Machine-learning estimates.

When non-crystalline W<sub>0.49</sub>Zr<sub>0.42</sub>Ti<sub>0.09</sub> is calculated with ML-DFT-r2SCAN (remark: a learned potential made the glass; the modulus is about 15% above a fully relaxed glass's), the E-modulus is 107 GPa.

We ran ML-r2SCAN+rVV10 on amorphous Ta88Nb12 oxide (remark: a learned potential made the glass) and found that its E-modulus is 89 GPa.

We ran ML-DFT-r2SCAN on non-crystalline B<sub>0.38</sub>Ni<sub>0.27</sub>Fe<sub>0.25</sub>Ga<sub>0.1</sub> (remark: a learned potential made the glass; the modulus is about 15% above a fully relaxed glass's) and found that its E-modulus is 174 GPa.

We ran ML-DFT-r2SCAN on amorphous Si83B15P2 (remark: a learned potential made the glass; the modulus is about 15% above a fully relaxed glass's) and found that its E-modulus is 101 GPa.

When amorphous Zr41Al39Hf20 oxynitride with 15% N is calculated with ML-r2SCAN+rVV10 (remark: a learned potential made the glass), the E-modulus is 151 GPa.

When Si<sub>0.56</sub>B<sub>0.19</sub>Zr<sub>0.16</sub>Al<sub>0.09</sub> glass is calculated with ML-DFT-r2SCAN (remark: a learned potential made the glass; the modulus is about 15% above a fully relaxed glass's), the E-modulus is 120 GPa.

When strontium zirconium aluminum zinc oxynitride glass (Sr<sub>0.6</sub>Zr<sub>0.21</sub>Al<sub>0.12</sub>Zn<sub>0.07</sub>O<sub>0.802</sub>N<sub>0.312</sub>) is calculated with ML-r2SCAN+rVV10 (remark: a learned potential made the glass), the E-modulus is 70 GPa.

We ran ML-r2SCAN+rVV10 on amorphous Ir oxide (remark: a learned potential made the glass) and found that its E-modulus is 89 GPa.

When amorphous S59Ti30W11 oxide is calculated with ML-r2SCAN+rVV10 (remark: a learned potential made the glass), the E-modulus is 52 GPa.

We ran ML-DFT-r2SCAN on non-crystalline Fe<sub>0.63</sub>B<sub>0.17</sub>Nb<sub>0.12</sub>Co<sub>0.08</sub> (remark: a learned potential made the glass; the modulus is about 15% above a fully relaxed glass's) and found that its E-modulus is 165 GPa.

We ran ML-r2SCAN+rVV10 on Te<sub>0.41</sub>Zn<sub>0.4</sub>Hf<sub>0.19</sub>O<sub>x</sub> glass (remark: a learned potential made the glass) and found that its E-modulus is 68 GPa.

We ran ML-r2SCAN+rVV10 on Si<sub>0.82</sub>O<sub>0.18</sub> glass (ρ = 2.066 g/cm³) (remark: a learned potential made the glass) and found that its E-modulus is 89 GPa.